Estimated by a model fitted to DFT

Compound & Symmetry & System & Functional & Remark & Result \\
\hline
bixbyite Y2O3 & - & barium atom occupying an yttrium site next to gallium substituting for yttrium & ML-estimated HSE06 & shallow levels aren't counted & transition level above valence band (0/-1) 1.22 eV \\
low quartz (SiO2) & - & As_Si-Y_Si complex & ML-estimated HSE06 & - & reaction energy gain for As_Si(+1) + Y_Si(0) → As_Si–Y_Si(+1) 0.75 eV \\
ZnTe & F-43m & interstitially diffusing As, q = +1, zinc-blende & ML-predicted r2SCAN & - & hopping barrier for long-range diffusion 0.41 eV \\
rutile TiO2 & - & La occupying one Ti site and a single Na interstitial side by side & ML-estimated HSE06 & - & binding energy (positive if they attract) (between neutral defects) 2.96 eV \\